| Formula | Method | Remark | Density [g cm⁻³] |
|---|---|---|---|
| amorphous Ni84Zr16 | ML-DFT-r2SCAN | a learned potential made the glass | 8.7 |